Q: What does ML-r²SCAN give for Ge1 S4 Sc5 (C2/m, No. 12)?
A: The formation enthalpy is -1.91 eV per atom.

Task: estimate the ML-r²SCAN+rVV10 result for F6 Sn1 Ta1 (Immm, No. 71).
Answer: formation enthalpy -2.97 eV per atom

Task: estimate the ML-r²SCAN result for Au2 Mn1 Zr2 (Immm, No. 71).
Answer: formation enthalpy -0.43 eV per atom

Task: estimate the ML-r²SCAN+rVV10 result for Li1 Se4 U1 Y1 (Imma, No. 74).
Answer: formation enthalpy -1.74 eV per atom

Task: estimate the ML-r²SCAN result for Al6 Ca1 Ga2 (P4/mmm, No. 123).
Answer: formation enthalpy -0.14 eV per atom

Q: What does ML-r²SCAN give for Br6 Ir1 Na3 (P21/c, No. 14)?
A: The formation enthalpy is -1.20 eV per atom.

Q: What does ML-r²SCAN give for CrB4 (P4/mbm)?
A: The formation enthalpy is -0.22 eV per atom.

Task: estimate the ML-r²SCAN+rVV10 result for Pr3 Rh1 Te4 (Cc, No. 9).
Answer: formation enthalpy -1.54 eV per atom